Cr2Y2O7 in I41/a, (310) face by ML-r2SCAN+U+rVV10 -> IP 5.31 eV
ruthenium aluminide (110)/corundum-structured indium oxide (11−20) by ML-r2SCAN+rVV10 with HSE06 band edges -> n-SBH -0.59 eV
V12Ag11KF72 in C2/m by ML-r2SCAN and HSE06 -> electronic part of the relative permittivity (εel) 2.89
InSbTe3 in R-3m, neutral Sb monovacancy, under antimony-rich conditions by ML-r2SCAN+rVV10 -> ΔEf 1.18 eV
SrLiAsO4 in P61 by ML-r²SCAN -> formation energy -2.34 eV per atom
LuSi on InP(110) by ML-r²SCAN -> interface energy -0.25 J/m²
Sn2Sr3O7 in Ccce by ML-r²SCAN -> formation energy -2.58 eV per atom
Co6Cr4Ca5Si10 in I4/mmm by ML-r²SCAN -> average linear thermal expansion coefficient at 300 K 11.3 ppm/K
S-Se-Ga glass (27 at.% Se and 17 at.% Ga, balance S) by ML-HSE (remark: a learned potential made the glass) -> predicted Eg (without band tails) 2.02 eV
film of Sr2PdO3 (101) on bismuth oxyselenide (112) by ML-r2SCAN+rVV10 with HSE06 band edges -> valence band offset ΔEv (positive if lower in Bi2O2Se) -0.10 eV
amorphous As84Al16 oxide by an ML model of a learned potential -> ρ_mass 3.37 g/cm^3
amorphous In51Sn33W12Mg4 oxide by ML-r2SCAN+rVV10 (remark: a learned potential made the glass) -> formation energy relative to the pure elements -1.88 eV per atom